compound & space group & theory & remark & estimated band gap [eV] \\
\hline
NaInTiSe₄ (sodium indium titanium selenide) & Cmcm & ML-hybrid DFT (HSE06) & - & 1.73 \\
Gd₂MgCrO₆ (gadolinium magnesium chromium oxide) & P1̄ & ML-hybrid DFT (HSE06) & - & 2.43 \\
AcLaS₆Te₆Tm₆ & P6̄c2 & ML-hybrid DFT (HSE06) & 4f levels left out & 1.75 \\
Cl₂Se₃Sr₄ & C2/m & ML-hybrid DFT (HSE06) & - & 3.61 \\
AgCuF₁₂K₄Si & I4₁md & ML-hybrid DFT (HSE06) & - & 2.22 \\
NiS₂₃Sc₂₄Se₂₄ & P1 & ML-hybrid DFT (HSE06) & - & 1.23 \\
Cd₂OSe & Cmc2₁ & ML-hybrid DFT (HSE06) & - & 0.63 \\
AsInO₆Si & P4₂nm & ML-hybrid DFT (HSE06) & - & 3.40 \\
BeSe₂ (beryllium selenide) & C2/m & ML-hybrid DFT (HSE06) & - & 1.05 \\
Ba10LaBi9O30 & P-1 & ML-hybrid DFT (HSE06) & - & 0.66 \\
Ge₃N₅Ti & Pnma & ML-hybrid DFT (HSE06) & - & 2.33 \\
ScGaSb₂ (scandium gallium antimonide) & R3m & ML-hybrid DFT (HSE06) & - & 0.00 \\
Li₂CaSiO₄ (lithium calcium silicate) & I4̄2m & ML-DD-r2SCANH with spin-orbit coupling & - & 9.33 \\
Ba₂HoInSe₅ (barium holmium indium selenide) & Pnma & ML-hybrid DFT (HSE06) & 4f levels left out & 2.21 \\
Ni₃S₈ (nickel sulfide) & R3̄ & ML-hybrid DFT (HSE06) & - & 0.00 \\
Ba3Ti6O17(O2) & P1 & ML-G0W0 with spin-orbit coupling & - & 4.44 \\